Cu<sub>2</sub>ZrO<sub>5</sub> (C2/m), (20-1) facet by ML-r2SCAN -> γ<sub>surf</sub> 0.40 J/m²